Crystal & Theory & Remark & Density [g/cm³] \\
\hline
amorphous Sn68Nb18Sc14 oxide & ML-r²SCAN+rVV10 & a learned potential made the glass & 5.9 \\
amorphous tin-lithium-phosphorus (58 at.% Sn, 34 at.% Li and 8 at.% P) & ML-r²SCAN+rVV10 & a learned potential made the glass & 5.0 \\
non-crystalline ITZO (In:Zn:Sn = 63:29:8) & ML-r²SCAN+rVV10 & a learned potential made the glass & 6.6 \\
amorphous Sr54Ti35Zn11 oxide & ML-r²SCAN+rVV10 & a learned potential made the glass & 4.3 \\
amorphous As51Si12Te37 & ML-r²SCAN+rVV10 & a learned potential made the glass & 4.9 \\
amorphous iron-cobalt-zirconium (72 at.% Fe, 18 at.% Co and 10 at.% Zr) & ML-DFT (r2SCAN) & a learned potential made the glass & 7.7 \\
non-crystalline Si19.9B17.7O54.3N8.1 & ML-r²SCAN+rVV10 & a learned potential made the glass & 2.1 \\
amorphous tungsten-niobium (71 at.% W and 29 at.% Nb) & ML-DFT (r2SCAN) & a learned potential made the glass & 15.3 \\
amorphous cobalt-iron-zirconium-boron (52 at.% Co, 16 at.% Fe, 9 at.% Zr and 23 at.% B) & ML-DFT (r2SCAN) & a learned potential made the glass & 7.8 \\
amorphous Fe55B17Co22C6 & ML-DFT (r2SCAN) & a learned potential made the glass & 7.6 \\
non-crystalline Si16.9Sc12.4Hf8.2O50N12.5 & ML-r²SCAN+rVV10 & a learned potential made the glass & 4.6 \\
amorphous La54Y36Sr10 oxynitride with 28% N & ML-r²SCAN+rVV10 & a learned potential made the glass & 5.6 \\
non-crystalline In-Zn-Sn-Si-O (cation ratio In:Zn:Sn:Si = 56:20:17:7) & ML-r²SCAN+rVV10 & a learned potential made the glass & 6.3 \\
non-crystalline germanium-tellurium-selenium (32 at.% Ge, 44 at.% Te and 24 at.% Se) & ML-r²SCAN+rVV10 & a learned potential made the glass & 5.0 \\
amorphous molybdenum-boron-carbon (82 at.% Mo, 10 at.% B and 8 at.% C) & ML-DFT (r2SCAN) & a learned potential made the glass & 9.4 \\
non-crystalline magnesium-sulfur (21 at.% Mg and 79 at.% S) & ML-r²SCAN+rVV10 & a learned potential made the glass & 2.2 \\
non-crystalline Zn-Ge-W-O (cation ratio Zn:Ge:W = 69:20:11) & ML-r²SCAN+rVV10 & a learned potential made the glass & 5.6 \\
non-crystalline Ti-Ta-La-Nb-O (cation ratio Ti:Ta:La:Nb = 68:14:15:3) & ML-r²SCAN+rVV10 & a learned potential made the glass & 5.1 \\
non-crystalline Zn-Ga-Ge-O (cation ratio Zn:Ga:Ge = 75:14:11) & ML-r²SCAN+rVV10 & a learned potential made the glass & 5.3 \\
non-crystalline Hf-Nb-Ga-O (cation ratio Hf:Nb:Ga = 42:30:28) & ML-r²SCAN+rVV10 & a learned potential made the glass & 6.7 \\
non-crystalline silver-tellurium-selenium (15 at.% Ag, 52 at.% Te and 33 at.% Se) & ML-r²SCAN+rVV10 & a learned potential made the glass & 6.0 \\
amorphous Ti30Si23Te47 & ML-r²SCAN+rVV10 & a learned potential made the glass & 4.7 \\
non-crystalline phosphorus-selenium-sulfur (27 at.% P, 68 at.% Se and 5 at.% S) & ML-r²SCAN+rVV10 & a learned potential made the glass & 3.7 \\
non-crystalline Si-B-Ti-O (cation ratio Si:B:Ti = 65:24:11) & ML-r²SCAN+rVV10 & a learned potential made the glass & 2.2 \\
non-crystalline Ti-Ta-La-Bi-O (cation ratio Ti:Ta:La:Bi = 29:27:22:22) & ML-r²SCAN+rVV10 & a learned potential made the glass & 6.9 \\
non-crystalline Zr23.6Ba9.7Ca8.8O42.3N15.6 & ML-r²SCAN+rVV10 & a learned potential made the glass & 4.9 \\
non-crystalline germanium-tellurium-sulfur (10 at.% Ge, 61 at.% Te and 29 at.% S) & ML-r²SCAN+rVV10 & a learned potential made the glass & 4.8 \\
non-crystalline cobalt-titanium-phosphorus-nitrogen (79 at.% Co, 6 at.% Ti, 11 at.% P and 4 at.% N) & ML-DFT (r2SCAN) & a learned potential made the glass & 8.0 \\
non-crystalline tin-germanium-arsenic-tellurium (16 at.% Sn, 4 at.% Ge, 16 at.% As and 64 at.% Te) & ML-r²SCAN+rVV10 & a learned potential made the glass & 5.7 \\
amorphous Sn32Te10Ge8Se50 & ML-r²SCAN+rVV10 & a learned potential made the glass & 5.3 \\
non-crystalline (Si0.52Hf0.48)O2 & ML-r²SCAN+rVV10 & a learned potential made the glass & 5.4 \\
non-crystalline Si-Sc-Y-O (cation ratio Si:Sc:Y = 56:37:7) & ML-r²SCAN+rVV10 & a learned potential made the glass & 3.0 \\